## PdZn (P2_13, No. 198), (100) facet
an ML model of the study of adsorption in HSE06 (starting from r2SCAN's structures) results
ΔE_ads(OH) at the HSE06 level: 0.14 eV

## Ba2Zn3As2Te2 (I4/m, No. 87), (110) facet, from the bulk band edges
ML-r²SCAN results
VBM depth below vacuum: 3.44 eV

## wurtzite-structured AlN(10−10)–Sn(100) interface
ML-r2SCAN+rVV10 with HSE06 band edges results
Schottky barrier height for electrons: 2.64 eV

## Ni2Zn2B (P4/mbm)
ML-r²SCAN results
formation energy per atom: -0.14 eV per atom

## Zr2SnS5 (P-3m1, No. 164)
ML-r2SCAN+U+rVV10 results
formation energy per atom: -1.40 eV per atom

## Ca3IrAl3Si2 (P-62m, No. 189), (11-21) facet
ML-RPBE results
E_ads(O) from RPBE: -1.99 eV

## BiFeO3 (Pcca), (010) surface
ML-r2SCAN+U results
E_surf: 0.65 J m-2

## C20H36BrPdN4 (I-4m2)
ML-r2SCAN+rVV10 results
conduction-band effective mass: 17.4 m_0

## TlI (Pm-3m, No. 221), (211) facet
ML-r2SCAN+rVV10 results
E_surf: 0.26 J m-2

## Ir6O11(OH)2 (C2/m)
ML-r²SCAN results
remark: without LO-TO splitting
highest Γ-point phonon frequency: 2472 cm-1

## Si0.61La0.31Sc0.08O1.805 glass
ML-r²SCAN results
remark: a learned potential made the glass
predicted energy gap including band tails: 4.53 eV

## half-Heusler ScPtBi, scandium hopping between interstitial positions, path: the easiest
ML-r2SCAN on a learned potential's paths results
activation barrier for hopping: 1.64 eV

## monolayer WSe2 on Ru(11-20)
ML-r2SCAN+rVV10 results
unrelaxed interfacial cleavage energy: 1.42 J m-2

## Zn0.54Y0.28Si0.18O1.32 glass
ML-r²SCAN results
remark: a learned potential made the glass
zero-frequency dielectric constant: 13.1

## Ac4AgO7 (C2/m, No. 12), (20-3) facet
ML-r²SCAN results
E_surf: 0.80 J m-2

## SrZnBiAsS2 (P1)
ML-r²SCAN results
isotope-pure κph at T = 300 K, averaged over directions (BTE, r2SCAN): 1.27 W/mK